According to an ML model of the study of a defect (r²SCAN, against HSE06's band edges, with one trapped carrier's self-interaction removed), a Mg-on-Bi substitution in LaBiTeO6 (space group P212121, no. 19) (remark: further charges may be stable) has an energy of formation of the defect with the Fermi energy at the gap centre, in the growth limit that favours it of 0.95 eV.